The following values are all machine-learning estimates of the named functional's results, rather than calculations or measurements. Some random noise has been added.

Density functional theory with ML-predicted r2SCAN puts the relaxed separation energy per unit area for a film of Al3Sc(111) on B-ended aluminium diboride-type VB2(0001) with 3/4 ML of N at the interface (remark: not checked against measurements) at 0.5 J/m².
We report the ML-predicted HSE06 pair stabilization energy (energy saved by combining two neutral defects into a neutral complex) for a pair of adjacent defects in germanium comprising substitutional Sr and substitutional Pt on the Ge site as about 1.5 eV.
Density functional theory with ML-predicted r2SCAN+rVV10 puts the relaxed work of separation for a layer of Mo(110) on a substrate of rock salt-type TiN(110) with Cl at an areal density of 9.2 nm^-2 sandwiched between them (remark: this method has passed no lab check, and failed one on pairs that react) at about 1.5 J/m2.
Within ML-predicted r2SCAN, the interface segregation energy for C at an interstitial site at the FeCo2Si/Si(110) interface (remark: an idealized interface) comes to -2.1 eV.
When a defect pair in zinc-blende InP with a single O interstitial next to S occupying one P site is treated with ML-predicted HSE06, the pair binding strength (energy by which the neutral pair lies below its separate neutral constituents) is 0.87 eV.
The predicted relaxed work of separation (impurity left on the energetically preferred surface) for the In(101)/TiSi(210) (FeB structure) stack with F at a dose of 1.2e15 cm^-2 between the layers (remark: not checked against measurements), using ML-predicted r2SCAN, is 0.4 J/m².
In this work, the work of adhesion (energy per area to part the interface into relaxed surfaces, leaving the impurity where the energy is lower) for Pb(001)/C40-type TaSi2(10-11) with 9.9 Cl atoms per square nanometre between film and substrate (remark: not checked against measurements) at the ML-predicted r2SCAN level is 0.1 J/m².
As for a defect pair in β-Si3N4 with Ta on the Si sublattice next to an extra Ag atom between lattice sites, the neutral binding energy (referenced to the two isolated neutral defects, positive if pairing is favoured) with ML-predicted HSE06 comes out at 0.98 eV.
In the ML-predicted HSE06 description of Ti substituting for Si adjacent to substitutional In on the Si site in Si (Fd-3m), the binding energy (energy released when two neutral defects form a neutral pair) is about 0.4 eV.
Density functional theory with ML-predicted HSE06 puts the defect-pair binding energy for the 1NN complex of an extra Ni atom between lattice sites with one Ru atom in place of a host Ge atom in SiGe, ordered as zinc blende (the real alloy is random) (remark: all defects neutral) at 1.3 eV.
The ML-predicted r2SCAN result for the interfacial segregation energy (energy at the preferred interface site, taking the semiconductor interior as zero) of P occupying one Si site at the interface of Si(001) with an overlayer of Hf2Pd (remark: an idealized interface) is -1.5 eV.
For an interstitial Ag atom at an interface site in the HfRh/Ge(001) stack (remark: an idealized interface), we find the ML-predicted r2SCAN segregation energy (best interface site versus semiconductor bulk, negative values favour pile-up) to be about -1.57 eV.
